* a-Mg$_{0.61}$La$_{0.17}$Sr$_{0.12}$Hf$_{0.1}$O$_{1.19}$: ML-r2SCAN+rVV10 (remark: a learned potential made the glass) density 4.78 g/cm³
* manganese titanium selenide (Mn$_3$Ti$_3$Se$_8$) (space group No. 166): ML-DFT (r2SCAN) plasma frequency 1.11 eV
* amorphous SiO$_2$/HfO$_2$ gate stack with 75% P–25% Pa oxide dipole layer: ML-DFT (r2SCAN) (remark: a learned potential made the glass; this method failed a lab check; the HfO2 is largely crystalline) threshold shift -0.555 V
* strontium vanadium oxide (SrV$_2$O$_6$) (space group No. 12): ML-r2SCANh (remark: without LO-TO splitting) highest zone-center phonon 984 cm-1
* NiGe–O-terminated diamond(110) interface: ML-r2SCAN with HSE06 band edges (remark: this method failed a lab check) electron barrier 3.97 eV
* Al$_x$Ga$_{1-x}$As (x = 0.1875)–AlSb heterointerface, coherently strained to (110)-oriented GaP: ML-HSE06 + spin-orbit coupling (remark: this method failed a lab check) hole barrier from the first layer into the second -0.82 eV
* amorphous La69Hf15Zr10Ti6 oxide: ML-r2SCAN+rVV10 (remark: a learned potential made the glass) density 6.52 g/cm³
* calcium silicide (Ca$_2$Si) (space group No. 62), (001) surface plane: ML-DFT (r2SCAN) ionization potential 2.67 eV
* Imm2 Cu2SnTe3(101) on P63mc CdS(11-20): ML-r2SCAN+rVV10 with HSE06 band edges (remark: this method failed a lab check) electron barrier 0.40 eV
* CaGe (space group Pnma): ML-DFT (r2SCAN) plasma frequency 2.52 eV
* Nb3Au on amorphous Al2O3: ML-DFT (r2SCAN) (remark: a learned potential made the glass) unrelaxed work of separation 1.72 J/m²
* Zn$_{0.875}$Cd$_{0.0625}$Mg$_{0.0625}$Se–Si$_{1-x}$Ge$_x$ (x = 0.96875) heterointerface, coherently strained to (001)-oriented GaAs: ML-HSE06 + spin-orbit coupling (remark: this method failed a lab check) hole barrier from the first layer into the second -1.50 eV